A fitted model's guesses for materials that may not exist:

With ML-r2SCAN, we obtain for monoclinic aluminum silicide Al2Si in No. 11 a phonon-limited resistivity at 300 K of 7.0 μΩ cm.
Calculations on a strontium monovacancy (V_Sr) in hexagonal strontium indium phosphide SrIn2P2 in No. 194 (growth conditions giving the lowest defect formation energy) with ML-r2SCAN+rVV10 with HSE06 band edges (remark: further charges may be stable) yield a formation energy with Fermi level in mid gap of 0.50 eV.
With ML-r2SCAN, we obtain for a (110) slab of cubic MnNi4Au intermetallic in No. 216 a surface energy of 2.00 J/m².
Calculations on amorphous Al63Pd22Pb15 oxide with ML-r2SCAN+rVV10 (remark: a learned potential made the glass) yield a formation energy of -2.48 eV/atom.
With ML-r2SCAN+rVV10, we obtain for monoclinic LiLuTlBiSe5 in No. 5 an electron effective mass of 0.34 electron masses.
Calculations on monoclinic scandium gallium mercury sulfide Sc3GaHg6S12 in No. 4 with ML-r2SCAN+rVV10 (remark: without LO-TO splitting) yield a highest zone-center phonon of 388 cm⁻¹.
With ML-r2SCAN+U, we obtain for monoclinic Sn(SO4)2 in No. 14 (remark: without LO-TO splitting) a highest zone-center phonon of 1358 cm⁻¹.
Calculations on a pair of Sn_Sc and Sc_Sn antisite defects in tetragonal Sc6Sn5 intermetallic in No. 119 (charge: 0) with ML-r2SCAN yield an energy to exchange two nearby atoms of 2.51 eV.